Task: estimate the ML-r²SCAN result for Zr2Zn16In (R3m).
Answer: Re(ε) at 633 nm 7.8

Task: estimate the ML-r²SCAN result for BaTi6Al2Ga7Co (P-1).
Answer: Re(ε) at 633 nm 2.5

Task: estimate the ML-r²SCAN result for ZrBiAu3 (R32).
Answer: Re(ε) at 633 nm 0.1

Task: estimate the ML-r²SCAN+rVV10 result for AgHfTe4 (P2/m).
Answer: Re(ε) at 633 nm 3.8